ML-r2SCAN meta-GGA predicts that orthorhombic Al3 As10 K12 La2 Na3 (Cmce) has an incompressibility of 25 GPa.
ML-r2SCAN meta-GGA predicts that an amorphous SiO<sub>2</sub>/HfO<sub>2</sub> stack with an oxide layer whose cations are 50% barium and 50% indium (remark: a learned potential made the glass; this method failed a lab check; the HfO2 is largely crystalline) has a gate threshold voltage shift of -0.91 V.
ML-r2SCAN+rVV10 with HSE06 band edges predicts that P63/mmc NiAs(10-10) on P42/mnm MgF2(110) (remark: this method failed a lab check) has an n-type barrier height of 3.5 eV.
ML-r2SCAN meta-GGA gives amorphous AlO<sub>0.96</sub>N<sub>0.36</sub> (remark: a learned potential made the glass) an estimated energy gap including band tails of 3.1 eV.
ML-r2SCAN+rVV10 with HSE06 band edges gives a K interstitial in tetragonal CsNaTe (cesium sodium telluride) (P4/nmm) (Δμ at the growth limit of lowest defect ΔH<sub>f</sub>) (remark: further charges may be stable) a formation energy with the Fermi level at midgap of 0.3 eV.
an ML model of a dielectric-dependent hybrid with spin–orbit coupling predicts that the KTaO<sub>3</sub>–Sr<sub>0.5</sub>Ba<sub>0.5</sub>TiO<sub>3</sub> heterointerface, strained to La<sub>0.5</sub>Y<sub>0.5</sub>Sc<sub>0.5</sub>Lu<sub>0.5</sub>O<sub>3</sub> (001) (remark: this method failed a lab check) has an E<sub>c</sub>(Ba<sub>0.5</sub>Sr<sub>0.5</sub>TiO<sub>3</sub>) - E<sub>c</sub>(KTaO<sub>3</sub>) of -0.2 eV.
ML-r2SCAN+rVV10 with HSE06 band edges gives a Ta-on-Th substitution in monoclinic S3 Se1 Si1 Th1 (C2) (remark: further charges may be stable) a charge-state transition level (0/-) referenced to the VBM of 2.1 eV.
ML-r2SCAN+rVV10 predicts that amorphous Te16Se84 (remark: a learned potential made the glass) has a mass density of 4.5 g/cm³.
ML-r2SCAN meta-GGA gives monoclinic RbRh<sub>3</sub>S<sub>5</sub> (rubidium rhodium sulfide) (C2/m) a formation energy from the elements of -0.7 eV atom⁻¹.
ML-HSE06 with spin–orbit coupling predicts that the Cd<sub>0.375</sub>Zn<sub>0.625</sub>Te–Ga<sub>0.9375</sub>In<sub>0.0625</sub>Sb heterointerface, strained to GaSb (110) (remark: this method failed a lab check) has an E<sub>c</sub>(In<sub>0.0625</sub>Ga<sub>0.9375</sub>Sb) - E<sub>c</sub>(Zn<sub>0.625</sub>Cd<sub>0.375</sub>Te) of -0.5 eV.
ML-r2SCAN meta-GGA predicts that Ti2Cr2O7 (P-1) has a static dielectric constant of 21.
ML-r2SCAN meta-GGA predicts that crystalline HfTiN2 on amorphous SiO2 (remark: a learned potential made the glass) has an unrelaxed work of separation of 1.2 J m-2.
ML-r2SCAN meta-GGA predicts that the (211) face of cubic YInGe<sub>3</sub> (yttrium indium germanide) (Pm-3n) has an E<sub>surf</sub> of 0.4 J m-2.
ML-r2SCAN+rVV10 predicts that the (11-21) face of hexagonal CsNbW<sub>2</sub>Se<sub>6</sub> (cesium niobium tungsten selenide) (P-62m) has an E<sub>surf</sub> of 0.7 J m-2.
ML-HSE06 with spin–orbit coupling predicts that the Cd<sub>0.5625</sub>Zn<sub>0.4375</sub>Se–InAs heterointerface, strained to InP (001) (remark: this method failed a lab check) has an E<sub>c</sub>(InAs) - E<sub>c</sub>(Zn<sub>0.4375</sub>Cd<sub>0.5625</sub>Se) of -0.4 eV.
ML-r2SCAN+rVV10 gives V2Mo2O11 (C2/m) an estimated electronic band gap of 1.2 eV.
ML-r2SCAN meta-GGA predicts that triclinic Ge4 Mn3 N12 Zn8 (P-1) has a CBM effective mass of 0.4 m₀.
ML-r2SCANh predicts that YV15S32 (R-3m) has a formation energy from the elements of -1.1 eV atom⁻¹.
ML-r2SCAN meta-GGA gives diamond(001) contacted by Hf<sub>2</sub>Ga an interfacial energy γ of 2.9 J m-2.
ML-r2SCAN+rVV10 gives the Ta<sub>2</sub>C(0001)/Ag(001) interface (remark: this method failed a lab check) a work of separation of 3.3 J m-2.
ML-r2SCAN meta-GGA gives the (40-1) face of monoclinic Sc<sub>8</sub>Ga<sub>2</sub>Si (scandium gallium silicide) (C2/m) a WF of 3.4 eV.
ML-r2SCAN+rVV10 predicts that monoclinic KCuAg<sub>2</sub>S<sub>2</sub> (potassium copper silver sulfide) (C2/m) has a CBM effective mass of 0.5 m₀.
ML-r2SCAN meta-GGA gives MgSc/a-Al<sub>2</sub>O<sub>3</sub>, with 4.5 O/nm² at the interface (remark: a learned potential made the glass; this method failed a lab check) a metal gate effective work function of 3.3 eV.
ML-HSE06 hybrid DFT predicts that the (130) face of orthorhombic Ag1 Ba1 La1 S1 Se2 (Cmcm) (from the bulk band edges) has an ionization energy of 4.8 eV.